At the ML-r2SCAN+rVV10 level, monoclinic RhPdSe4 (space group P2/m) shows a width of the hyperbolic frequency range of 0.000 eV.